{"formula": "marcasite-type CrSb2(010) surface", "xc": "ML-DFT-r2SCAN", "work function [eV]": 4.62}
{"formula": "KNbMoS6", "sg": "#143", "xc": "ML-DFT-r2SCAN", "electron effective mass [m_e]": 2.9}
{"formula": "interface of NaNbO3 with BaSnO3 grown on CaZrO3(001)", "xc": "an ML model of a dielectric-dependent hybrid + SOC", "remark": "this method failed a lab check", "electron barrier from NaNbO3 into BaSnO3 [eV]": -0.24}
{"formula": "body-centered cubic Ge(100) surface", "sg": "#229", "xc": "ML-DFT-r2SCAN", "E_surf [J/m²]": 0.70}